ML estimates for known or invented materials (not calculations)

When Tl$_{3}$Te$_{2}$S [No. 63] is calculated with ML-r²SCAN+rVV10, the plasma frequency is 3.4 eV. We ran ML-r2SCAN on In2GaSn [Fm-3m] and found that its plasma frequency is 9.6 eV. We ran ML-r2SCAN on Zr4Sc8Al3Bi [Pmmm] and found that its plasma frequency is 2.4 eV. We ran ML-r2SCAN on V$_{6}$IrGe$_{2}$ [No. 189] and found that its plasma frequency is 2.0 eV. We ran ML-r2SCAN on Nd3As2Se [Immm] and found that its plasma frequency is 4.0 eV. When Y$_{3}$RhCu$_{2}$ [No. 164] is calculated with ML-r2SCAN, the plasma frequency is 4.7 eV. When LiYGaSn [No. 62] is calculated with ML-r2SCAN, the plasma frequency is 3.7 eV. When Sc$_{3}$Bi [No. 225] is calculated with ML-r²SCAN+rVV10, the plasma frequency is 2.8 eV.